Crystal	Symmetry	Method	Interband imaginary permittivity ε″ at 0.5 eV
ordered Mg$_{1.5}$Zn$_{4.5}$Sc	Immm, No. 71	ML-DFT (r2SCAN)	103